an ML model of a learned potential gives amorphous S0.68Si0.26Sb0.06 a density of 1.93 g/cm³.

ML-r2SCAN meta-GGA gives a neutral tellurium monovacancy in Hf1 S1 Te4 Y2 (Pnma, orthorhombic) (Te-rich chemical potentials) a defect formation energy of 2.82 eV.